README: all listed values are machine-learned estimates of what the stated method would give and should not be cited as calculations or measurements. Some random noise has been added.

We consider N_i-Nb_i in cubic ZnSe, for which the ML-estimated HSE06 hybrid DFT binding energy E_b for neutral defects (positive means attraction) is 4.75 eV.
Property: binding energy (neutral pair relative to its separate neutral parts, positive if bound); system: an added chromium atom on top of the layer adjacent to a single silicon atom replacing Mo in ML MoS₂; ML-estimated HSE06 hybrid DFT value: 4.1 eV.
Modelling the In_Ge substitutional defect at an interface site in the ZrGe/Ge (110) stack (remark: an idealized interface) with ML-estimated r2SCAN meta-GGA, one finds that the segregation energy (final minus initial energy as the dopant leaves the semiconductor interior for the best interface site) is -0.8 eV.
The entry for the vacancy–bismuth complex ($\mathrm{Vac_{Ga}}$–$\mathrm{Bi_{Ga}}$) in zinc-blende gallium(III) phosphide (F$\bar{4}$3m, no. 216) records the ML-estimated HSE06 hybrid DFT complex binding energy (energy cost of separating the pair) for neutral pair from neutral constituents as 3.14 eV.
